Na$_{2}$PuSbSe$_{4}$ (P2/m) by ML-r2SCAN+rVV10 → effective mass of electrons 10.8 m_0
Na<sub>3</sub>AsOS<sub>3</sub> (Pnma) by ML-r2SCAN → effective mass of electrons 0.85 m_0
ZnS<sub>2</sub>O<sub>6</sub>·6H<sub>2</sub>O (P-1) by ML-r2SCAN+rVV10 → effective mass of electrons 0.56 m_0
SnGa<sub>2</sub>ZnN<sub>4</sub> (Pmn2<sub>1</sub>) by ML-r2SCAN+rVV10 → effective mass of electrons 0.145 m_0